Estimates for ideal, clean interfaces

zirconium dihydride (101) covered by scandium trialuminide (100) | ML-r²SCAN+rVV10 | work per unit area to separate the interface into two free surfaces 2.29 J m⁻²
BaPd (111) covered by Co2MnSi (211) | ML-r²SCAN+rVV10 | work per unit area to separate the interface into two free surfaces 2.32 J m⁻²
R-3m B13C2(01-15) on P4/mmm CoPt(001) | ML-r²SCAN+rVV10 | work per unit area to separate the interface into two free surfaces 4.46 J m⁻²
magnesium (0001) covered by Zr5Al3C (10-10) | ML-r²SCAN+rVV10 | work per unit area to separate the interface into two free surfaces 2.05 J m⁻²
calcium iodide (0001) covered by lead (110) | ML-r²SCAN+rVV10 (remark: this method failed a lab check: work of separation) | work per unit area to separate the interface into two free surfaces 0.21 J m⁻²
silver indium oxide (11-20) covered by tantalum ditelluride (20-1) | ML-r²SCAN+rVV10 (remark: this method failed a lab check: work of separation) | work per unit area to separate the interface into two free surfaces 0.62 J m⁻²
thorium monophosphide (100) covered by TiRu (100) | ML-r²SCAN+rVV10 | work per unit area to separate the interface into two free surfaces 3.28 J m⁻²
cubic zinc sulfide (110) covered by thallium bromide (100) | ML-r²SCAN+rVV10 | work per unit area to separate the interface into two free surfaces 0.4 J m⁻²
K(110) on Mo2C(110) (ζ-Fe2N structure) | ML-r²SCAN+rVV10 (remark: this method has passed no lab check, and failed one on pairs that react) | reversible work per unit area to separate the interface into two free surfaces 1.06 J m⁻²
LuMg (100) covered by yttrium phosphide (100) | ML-r²SCAN+rVV10 | work per unit area to separate the interface into two free surfaces 1.83 J m⁻²
P-3m1 Tm2O2S(0001) on P-3m1 BaMg2Bi2(0001) | ML-r²SCAN+rVV10 | work per unit area to separate the interface into two free surfaces 0.94 J m⁻²
copper gallium sulfide (101) covered by rhenium (10-10) | ML-r²SCAN+rVV10 (remark: this method failed a lab check: work of separation) | work per unit area to separate the interface into two free surfaces 2.13 J m⁻²
indium(III) selenide (10-10) covered by CoGa (111) | ML-r²SCAN+rVV10 (remark: this method failed a lab check: work of separation) | work per unit area to separate the interface into two free surfaces 1.98 J m⁻²
Li2PdO2 (011) covered by InGaSb2 (001) [zincblende (100)] | ML-r²SCAN+rVV10 | work per unit area to separate the interface into two free surfaces 0.51 J m⁻²
Pnma P2O5(100) on P3121 Se(10-10) | ML-r²SCAN+rVV10 | work per unit area to separate the interface into two free surfaces 0.15 J m⁻²
potassium aurate (001) covered by protactinium nitride (111) | ML-r²SCAN+rVV10 (remark: this method failed a lab check: work of separation) | work per unit area to separate the interface into two free surfaces 0.63 J m⁻²
yttrium diboride (11-20) covered by YbIn (100) | ML-r²SCAN+rVV10 | work per unit area to separate the interface into two free surfaces 2.65 J m⁻²
lanthanum (111)/lithium gallate (010) stack | ML-r²SCAN+rVV10 (remark: this method failed a lab check: a work of adhesion's change between two substrates) | reversible work per unit area to separate the interface into two free surfaces 2.28 J m⁻²
palladium (111)/hafnium germanate (001) stack | ML-r²SCAN+rVV10 (remark: this method failed a lab check: a work of adhesion's change between two substrates) | reversible work per unit area to separate the interface into two free surfaces 1.08 J m⁻²
rhenium (0001)/MoSi-terminated trimolybdenum silicide (001) stack | ML-r²SCAN+rVV10 (remark: this method has passed no lab check, and failed one on pairs that react) | reversible work per unit area to separate the interface into two free surfaces 4.91 J m⁻²
actinium dihydride (111) covered by Mo3Ge (111) | ML-r²SCAN+rVV10 | work per unit area to separate the interface into two free surfaces 2.68 J m⁻²
PrMg (110) covered by zirconium diboride (10-11) | ML-r²SCAN+rVV10 | work per unit area to separate the interface into two free surfaces 2.43 J m⁻²
tantalum diboride (10-11) covered by LaGa2 (10-12) | ML-r²SCAN+rVV10 | work per unit area to separate the interface into two free surfaces 2 J m⁻²
P63/mmc Ru(10-10) on I4/mmm TaNi2(110) | ML-r²SCAN+rVV10 | work per unit area to separate the interface into two free surfaces 5.69 J m⁻²